Estimates, from a fitted model

Columns: ML-estimated band gap E_g [eV]; ML-estimated Young's modulus [gigapascals]
BaGeN₂ 3.3, 110
Ba9Sr6B5N15 2.2, 51
NaSmTa₃S₉ 1.2, 65
CsSnCl1.8Br1.2 2.3, 25
NaIn₃P₂S₁₀ (I4₁/a, tetragonal) 2.9, 36
Ag₀.₉₇Cs₀.₀₃I 2.9, 14
Cd₀.₃₁Ga₀.₈Sb₀.₆₉Te₀.₂ 0.71, 67
Bi2Te1.88S0.12Se 0.28, 48
BaScGe₄N₇ 3.5, 220
Sb₃Se₂NO₁₁ 3.7, 68
BaZr₀.₁₅Mn₀.₈₅O₃ 2.2, 150
Lu₀.₆Nd₀.₄VO₄ 3.6, 130
GaSe₀.₃Te₀.₇ 1.6, 42
Al₀.₁Cr₀.₉SeBr 1.3, 41
La0.4Lu0.6BrO4 5.0, 77
Rb₂GeB₀.₀₈Bi₃.₉₂O₉ 3.0, 63
As₀.₀₆FeNbSb₀.₉₄ 0.49, 230
Gd₃MnO₈ 1.8, 140
Ge₀.₁Sn₀.₉Bi₂Te₄ 0.19, 47
Sr7Fe3O9F5 2.3, 120
CdS₀.₉₂Se₀.₀₈ 2.3, 48
Tb2AgSnSe4 1.3, 67
EuBe₂PO₆ 3.5, 170
Tl2Cu2Si3SnSe10 1.6, 37
BaTi₀.₉₈V₀.₀₂SeS₂ 0.32, 64
RbPr(WO₄)₂ 4.1, 90
Ag₂HfF₂(SeO₃)₂ 3.2, 55
Si₀.₈₈₂Sb₀.₁₁₈ 0.8, 130
K₃BeNbO₅ 4.2, 67
SrCuSbSe₃ 1.4, 51
La₀.₃Dy₀.₇Se₃ 1.0, 67
TiOF 1.5, 150